Surrogate-model predictions

{"compound": "monoclinic HfO2", "space_group": "P21/c", "system": "pair made of substitutional B on the Hf site and substitutional F on the O site", "method": "estimated DFT-HSE06", "binding energy (B(Hf)^• + F(O)^• → (B(Hf)-F(O))^••, energy released on pairing) [eV]": 0.41}
{"compound": "Cu2O", "space_group": "Pn-3m", "system": "N migration by the interstitial mechanism, cuprite, charge +1", "method": "ML-predicted DFT-r2SCAN", "migration barrier [eV]": 1.05}
{"compound": "garnet Al5Y3O12", "system": "C(i) diffusion, 2- charge state", "method": "surrogate DFT-HSE06", "migration barrier [eV]": 1.44}
{"compound": "CuAu-type In0.5Ga0.5As", "system": "pair made of substitutional Y on the Ga site and an In monovacancy, ordered alloy phase", "method": "ML-predicted DFT-HSE06", "binding energy (Y(Ga)^× + V(In)′′ → (Y(Ga)-V(In))′′, energy released on pairing) [eV]": 0.34}
{"compound": "fluorite CaF2", "system": "pair made of substitutional Zr on the Ca site and an O interstitial", "method": "estimated DFT-HSE06", "binding energy (neutral pair from neutral constituents, energy released on pairing) [eV]": 8.12}
{"compound": "theta-Al2O3", "space_group": "C2/m", "system": "Cu on Al's site next to a vacancy of O", "method": "ML-estimated DFT-HSE06", "binding energy (Cu(Al)′′ + V(O)^× → (Cu(Al)-V(O))′′, energy released on pairing) [eV]": 1.33}
{"compound": "3C-SiC", "system": "Si-vacancy-assisted migration of Si-site As, 1- charge state", "method": "estimated DFT-r2SCAN", "migration barrier [eV]": 3.84}
{"compound": "α-quartz GeO2", "system": "Co(i) diffusion, 1+ charge state", "method": "ML-DFT-HSE06", "migration barrier [eV]": 0.28}
{"compound": "cubic BAs", "system": "pair made of substitutional C on the B site and substitutional N on the As site", "method": "surrogate DFT-HSE06", "remark": "shallow levels aren't counted", "(0/+1) defect level above the top of the valence band [eV]": 0.42}
{"compound": "anatase TiO2", "system": "O-vacancy-assisted migration of O-site Te, 2+ charge state", "method": "estimated DFT-r2SCAN", "migration barrier [eV]": 2.39}
{"compound": "β-Ga2O3", "space_group": "C2/m", "system": "pair made of substitutional Li on the Ga site and substitutional Mo on the Ga site", "method": "ML-predicted DFT-HSE06", "binding energy (neutral pair from neutral constituents, energy released on pairing) [eV]": 4.15}
{"compound": "zinc-blende Si0.5Ge0.5", "system": "pair made of substitutional Al on the Si site and substitutional P on the Si site, ordered alloy phase", "method": "ML-predicted DFT-HSE06", "binding energy (Al(Si)′ + P(Si)^• → (Al(Si)-P(Si))^×, energy released on pairing) [eV]": 0.31}
{"compound": "diamond-cubic Ge", "system": "Ge-vacancy-assisted migration of Ge-site Cr, 2- charge state", "method": "surrogate DFT-r2SCAN", "migration barrier [eV]": 1.2}
{"compound": "wurtzite GaN", "space_group": "P63mc", "system": "interstitial Fe next to interstitial Ga", "method": "ML-predicted DFT-HSE06", "binding energy (Fe(i)^• + Ga(i)^•• → (Fe(i)-Ga(i))^•••, energy released on pairing) [eV]": 0.02}
{"compound": "InGaZnO4", "space_group": "P2/m", "system": "Na on Zn's site next to Zr on In's site, an ordered alloy", "method": "surrogate DFT-HSE06", "binding energy (EF at the CBM, energy released on pairing) [eV]": 0.43}
{"compound": "alpha-quartz SiO2", "system": "pair made of substitutional As on the Si site and substitutional Nb on the Si site", "method": "ML-predicted DFT-HSE06", "binding energy (neutral pair from neutral constituents, energy released on pairing) [eV]": 2.48}
{"compound": "tetragonal SrTiO3", "space_group": "I4/mcm", "system": "Al on Ti's site next to N on O's site", "method": "estimated DFT-HSE06", "binding energy (neutral pair from neutral constituents, energy released on pairing) [eV]": 1.41}
{"compound": "wurtzite ZnO", "system": "Mo(i) diffusion, 2+ charge state", "method": "ML-predicted DFT-r2SCAN", "migration barrier [eV]": 0.98}
{"compound": "AlN", "space_group": "P63mc", "system": "C migration by the interstitial mechanism, wurtzite, charge 0", "method": "ML-estimated DFT-r2SCAN", "migration barrier [eV]": 1.64}
{"compound": "bixbyite Y2O3", "system": "pair made of substitutional Se on the O site and a H interstitial", "method": "ML-estimated DFT-HSE06", "binding energy (EF at midgap, energy released on pairing) [eV]": 0.35}
{"compound": "zinc-blende InP", "system": "P-vacancy-assisted migration of P-site Cl, 3+ charge state", "method": "estimated DFT-HSE06", "migration barrier [eV]": 2.27}
{"compound": "sinoite (Si2N2O)", "system": "pair made of substitutional C on the Si site and substitutional Lu on the Si site", "method": "ML-predicted DFT-HSE06", "remark": "shallow levels aren't counted", "(−3/−1) defect level above the top of the valence band [eV]": 5.86}
{"compound": "hexagonal La2O3", "space_group": "P-3m1", "system": "C on La's site next to Sr on La's site", "method": "estimated DFT-HSE06", "binding energy (neutral pair from neutral constituents, energy released on pairing) [eV]": 4.68}
{"compound": "sphalerite ZnSe", "system": "pair made of substitutional Al on the Zn site and substitutional Ti on the Zn site", "method": "surrogate DFT-HSE06", "binding energy (EF at midgap, energy released on pairing) [eV]": -0.26}